Estimated by a model fitted to DFT

{"compound": "P63mc MoN(10-10) on I4/mcm SrS2(112)", "method": "ML-predicted r2SCAN+rVV10", "remark": "this method failed a lab check: work of separation", "work of separation [J/m²]": 1.2}
{"compound": "LiTl(100) [Pm-3m] covered by VB(111) [Cmcm]", "method": "ML-predicted r2SCAN+rVV10", "work of separation [J/m²]": 2}